Within ML-r2SCAN+rVV10, an In(110) [I4/mmm]/CsPbCl3(110) [Pm-3m] stack (remark: this method failed a lab check) is found to have an interfacial work of separation of 0.3 J m-2. a TaN(10-11) [P-6m2]/Bi2MoO6(120) [Pca21] stack was studied in ML-r2SCAN+rVV10 (remark: this method failed a lab check), where its interfacial work of separation equals 3.6 J m-2. Within ML-r2SCAN+rVV10, Im-3m Na(110) on P-6m2 GaSe(0001) (remark: this method failed a lab check) is found to have an interfacial work of separation of 0.4 J m-2. P-3m1 TiTe2(0001) on I41/a SrAu2O4(110) was studied in ML-r2SCAN+rVV10 (remark: this method failed a lab check), where its interfacial work of separation equals 0.9 J m-2. Within ML-r2SCAN+rVV10, a SiO2(101) [I-42d]/Cu(111) [Fm-3m] stack, lattice match 3 (remark: this method failed a lab check) is found to have an interfacial work of separation of 2.0 J m-2. a CaGe2O5(10-1) [P-1]/Sr4P2O(001) [I4/mmm] stack was studied in ML-r2SCAN+rVV10 (remark: this method failed a lab check), where its interfacial work of separation equals 1.5 J m-2. Within ML-r2SCAN+rVV10, Pm-3m TlCl(110) on Pca21 HfO2(100) (remark: this method failed a lab check) is found to have an interfacial work of separation of 0.7 J m-2. Within ML-r2SCAN+rVV10, a GdSb(100) [Fm-3m]/KO(111) [Cmce] stack, lattice match 2 (remark: this method failed a lab check) is found to have an interfacial work of separation of 0.3 J m-2.